Q: What does ML-r2SCAN+rVV10 with HSE06 band edges give for orthorhombic Zn₂SnO₄(001) [spinel (100)] grown on trigonal TiS₂(0001)?
A: The valence band offset of Zn₂SnO₄ with respect to TiS₂ is -0.87 eV.

Task: estimate the ML model of the study of adsorption in HSE06+D4 (starting from r2SCAN's structures) result for Nb₄AlGaN₂(0001) surface (space group P6̄m2).
Answer: ΔE_ads of H (HSE06-D4) -1.39 eV

Task: estimate the ML-r²SCAN result for Sc₂Ni₂Sn(221) surface (space group P4/mbm).
Answer: workfunction 3.80 eV

Task: estimate the ML-r2SCAN+rVV10 result for a C49 ZrSi₂(021)/proustite Ag₃AsS₃(112̄0) stack (remark: this method failed a lab check).
Answer: W_sep 1.33 J/m²

Task: estimate the ML-r²SCAN result for La₇Hf₂TaP₅N₆ (space group Fmmm).
Answer: predicted bandgap 0.00 eV

Q: What does ML-HSE06 + SOC give for the Zn₀.₇₅Cd₀.₂₅S₀.₈₁₂₅Se₀.₁₈₇₅/ZnS₁₋ₓSeₓ (x = 0.5625) interface on a (001) InP substrate (remark: this method failed a lab check)?
A: The valence band offset of Zn₀.₇₅Cd₀.₂₅S₀.₈₁₂₅Se₀.₁₈₇₅ with respect to ZnS₀.₄₃₇₅Se₀.₅₆₂₅ is -0.25 eV.

Q: What does ML-r2SCAN+rVV10 give for I4/mmm HfH2(101) on P63/m Nb3Te4(10-10) (remark: this method failed a lab check)?
A: The W_sep is 1.33 J/m².

Q: What does ML-HSE06 + SOC give for the InₓAl₁₋ₓAs (x = 0.75)/In₀.₀₆₂₅Ga₀.₉₃₇₅As₀.₆₈₇₅Sb₀.₃₁₂₅ interface on a (001) InP substrate (remark: this method failed a lab check)?
A: The conduction band offset of In₀.₀₆₂₅Ga₀.₉₃₇₅As₀.₆₈₇₅Sb₀.₃₁₂₅ with respect to In₀.₇₅Al₀.₂₅As is 0.10 eV.

Q: What does ML-HSE06 give for MnHf₂TaN₅ (space group C2)?
A: The predicted bandgap is 1.68 eV.

Task: estimate the ML-r²SCAN result for Cd4Ge2O7(O3) (space group Imm2).
Answer: G 16.5 GPa

Task: estimate the ML-r²SCAN result for Sm4CuGa3 (space group P4/mmm) (remark: 4f levels left out).
Answer: predicted bandgap 0.00 eV

Task: estimate the ML-r2SCAN+rVV10 with HSE06 band edges result for a selenium-on-arsenic substitution (Se_As) in ZnGa₂SiAs₄ (space group I4̄2m) (defect formation energy minimized over growth conditions) (remark: further charges may be stable).
Answer: defect formation energy at mid-gap 0.83 eV

Q: What does ML-r2SCAN+rVV10 give for HgGaAlTe₂Se₂ (space group C2)?
A: The G is 19.1 GPa.

Q: What does ML-r2SCAN with HSE06's shift give for amorphous (SiO₂)₀.₇₅₄(B₂O₃)₀.₀₉₃(HfO₂)₀.₁₅₃ (remark: a learned potential made the glass; this method failed a lab check)?
A: The predicted Tauc gap energy E_T is 6.59 eV.

Task: estimate the ML-r²SCAN result for Sr₃Co₈B₆ (space group Fmmm).
Answer: G 98 GPa

Task: estimate the ML-r²SCAN result for KAlGe24Se22S4 (space group Cmc21) (temperature: 300).
Answer: lattice contribution to the thermal conductivity at 300 K (directional average, single isotope per element, r2SCAN + BTE) 1.35 W m-1 K-1

Q: What does ML-HSE06 give for MgMoS₄ (space group Pnma)?
A: The predicted bandgap is 1.95 eV.

Task: estimate the ML-r2SCAN+rVV10 with HSE06 band edges result for Ni(001) on La2SiO5(100) (X1 oxyorthosilicate structure).
Answer: n-type Schottky barrier height 2.67 eV

Q: What does ML-r²SCAN give for Ga(BrO2)(BrO3)4 (space group I-4)?
A: The high-frequency dielectric constant ε_∞ (r2SCAN) is 3.27.

Q: What does ML-DD-RSH-CAM give for a nickel-on-mercury substitution (Ni_Hg) in Li₃Ga₁₉Hg₆Te₆S₂₂ (space group C2) (remark: further charges may be stable)?
A: The trap level E_t − E_v (+/0) is 0.53 eV.

Task: estimate the ML-r²SCAN result for a dilute Ca impurity in Ni (nickel) (space group Fm3̄m).
Answer: solution energy referenced to the solute's elemental chemical potential 1.81 eV

Task: estimate the ML-HSE06, on the structure from r2SCAN+U+rVV10 result for FePMoO₇ (space group C2/m).
Answer: high-frequency relative permittivity 3.64

Q: What does ML-r2SCAN with HSE06 band edges give for the VPd₂–SiGe(110) interface (remark: this method failed a lab check)?
A: The n-type Schottky barrier height is 0.77 eV.

Task: estimate the ML-r2SCAN+rVV10 result for the interchange of one Cu atom and one Se atom in CuBTeSe (space group Cc) (charge: 0).
Answer: formation energy of a close antisite pair 2.88 eV